Surrogate-model predictions for materials that may not exist (not simulated directly)

cubic CaPt6Sb [Fm-3m] by ML-DFT (r2SCAN) → interband contribution to ε2 at 1 eV 32.7
hexagonal NbIn60Pd16Pb3 [P6_3/mmc] by ML-DFT (r2SCAN) → interband contribution to ε2 at 1 eV 70
monoclinic LaSr3Pd4 [Pm] by ML-DFT (r2SCAN) → interband contribution to ε2 at 1 eV 24.7
monoclinic Y4MgMnAg3Rh3 [P2_1/m] by ML-DFT (r2SCAN) → interband contribution to ε2 at 1 eV 36.5
TeAg2Ga [R-3m] by ML-DFT (r2SCAN) → interband contribution to ε2 at 1 eV 13.8
cubic Ce5Sn3Hg4Ge6Ir7 [Im-3m] by ML-DFT (r2SCAN) → interband contribution to ε2 at 1 eV 27.2
rhombohedral Sc8NSe3S4 [R-3m] by ML-DFT (r2SCAN) → interband contribution to ε2 at 1 eV 22.8
tetragonal V2RhNiC [P4/mmm] by ML-DFT (r2SCAN) → interband contribution to ε2 at 1 eV 43.2